Estimates for ideal, clean interfaces

face-centered cubic thorium (110)/polar orthorhombic zirconia (110) stack by ML-estimated r2SCAN+rVV10 (remark: this method failed a lab check: work of separation) → work of separation 2.53 J/m^2
β-Co (100)/hexagonal lithium phosphide (10-10) stack by ML-estimated r2SCAN+rVV10 (remark: this method failed a lab check: work of separation) → work of separation 1.82 J/m^2
ReO3-type scandium fluoride (100)/cubic magnesium aluminate (100) stack by ML-estimated r2SCAN+rVV10 → work of separation 2.56 J/m^2
P42/mnm MgF2(100) on F-43m LiZnN(100) by ML-estimated r2SCAN+rVV10 → work of separation 0.48 J/m^2